Formula & Symmetry & Theory & Predicted Eg [eV] \\
\hline
Al₂MgPb₂ & I4 & ML-r2SCAN+rVV10 & 0.00 \\
Ag₃AuNa₉Sb₃ & F4̄3m & ML-r2SCAN & 0.57 \\